formula, theory, interface energy [J/m²]
c-BN(001)/ScB2 interface, ML-DFT-r2SCAN, 3.06
ZnTe(001)/VRh3 interface, ML-DFT-r2SCAN, 0.92
NiBi2 on ZnSe(001), ML-DFT-r2SCAN, 0.48
3C-SiC(100)/CoSi interface, ML-DFT-r2SCAN, 2.17
"Si(111)/Mo2C interface, with In segregation", ML-DFT-r2SCAN, 1.23
6H-SiC(000-1)/Ni3B interface, ML-DFT-r2SCAN, 1.49
3C-SiC(100)/LaSi interface, ML-DFT-r2SCAN, 1.74
AlGaAs2(110)/RhO2 interface, ML-DFT-r2SCAN, -5.16
Lu3Si5 on Ga2AsP(110), ML-DFT-r2SCAN, 0.04
YAu on CdSe(0001), ML-DFT-r2SCAN, -1.26
AlGaAs2(001)/La2Sn5 interface, ML-DFT-r2SCAN, -0.02
GaN(0001)/VN interface, ML-DFT-r2SCAN, 1.08
AlGaN2(0001)/BaSi interface, ML-DFT-r2SCAN, 1.08
AlGaN2(0001)/Zr3Si2 interface, ML-DFT-r2SCAN, 0.16
TaS2 on Ga2AsSb(110), ML-DFT-r2SCAN, 0.29
RhSi on BP(110), ML-DFT-r2SCAN, 1.88